{"formula": "CaSr2BaSb2O", "sg": "I4mm", "xc": "ML-r²SCAN+rVV10", "mean acoustic wave velocity [km/s]": 2.7}
{"formula": "intermetallic Nb6Ni6Zn", "sg": "R-3m", "xc": "ML-r2SCAN", "mean acoustic wave velocity [km/s]": 3.6}
{"formula": "intermetallic Ta12Cr3Co8Mo", "sg": "C2/m", "xc": "ML-r2SCAN", "mean acoustic wave velocity [km/s]": 3.0}
{"formula": "Hf4GeBa2", "sg": "Cmcm", "xc": "ML-r2SCAN", "mean acoustic wave velocity [km/s]": 1.9}
{"formula": "K7CaLu2B15O30", "sg": "R32", "xc": "ML-r2SCAN", "mean acoustic wave velocity [km/s]": 2.8}
{"formula": "HfPO4", "sg": "R3m", "xc": "ML-r2SCAN", "mean acoustic wave velocity [km/s]": 3.4}
{"formula": "calcium hafnium titanium phosphide CaHfTiP3", "sg": "R-3m", "xc": "ML-r2SCAN", "mean acoustic wave velocity [km/s]": 4.0}
{"formula": "Ti3TaP4", "sg": "Cmmm", "xc": "ML-r2SCAN", "mean acoustic wave velocity [km/s]": 4.4}
{"formula": "RhCo2Fe2Al4MnHf2", "sg": "R-3m", "xc": "ML-r2SCAN", "mean acoustic wave velocity [km/s]": 3.6}
{"formula": "barium manganese oxide Ba3Mn2O7", "sg": "I4/mmm", "xc": "ML-r2SCAN", "mean acoustic wave velocity [km/s]": 3.6}
{"formula": "SrZnCrAuF11", "sg": "P-1", "xc": "ML-r2SCAN", "mean acoustic wave velocity [km/s]": 2.1}
{"formula": "francium titanium selenide Fr4TiSe4", "sg": "I-42m", "xc": "ML-r²SCAN+rVV10", "mean acoustic wave velocity [km/s]": 1.19}